Machine-learning estimates for possibly hypothetical materials (not first-principles results):

## ordered Hg0.25Cd0.75Te in Pmn21
ML-vdW-DF3-opt2 results
estimated Eg: 0.26 eV

## Y4GaBSe in Cmcm
ML-DFT-r2SCAN results
estimated Eg: 0.00 eV

## AcSr2 in Fd-3m
ML-DFT-r2SCAN results
estimated Eg: 0.00 eV

## As2La6NSi in P21/c
ML-r2SCAN+rVV10 results
estimated Eg: 0.00 eV

## CuMgMoSc in P4/mmm
ML-r2SCAN+rVV10 results
estimated Eg: 0.00 eV

## KWO4 in P2/c
ML-DFT-r2SCAN results
estimated Eg: 2.96 eV

## C7H8N2O3 in P4/nmm
ML-r2SCAN+rVV10 results
estimated Eg: 2.69 eV

## Ga3Se4 in P-43m
ML-r2SCAN+rVV10 results
estimated Eg: 0.00 eV

## Lu15O16ScSe8 in Cm
ML-DFT-r2SCAN results
estimated Eg: 2.47 eV

## CsRbSr2Hf2Ta2O12 in P-4m2
ML-DFT-r2SCAN results
estimated Eg: 3.11 eV

## AlCHf in P63mc
ML-DFT-r2SCAN results
estimated Eg: 0.00 eV

## InNb2 in Cm
ML-DFT-r2SCAN results
estimated Eg: 0.00 eV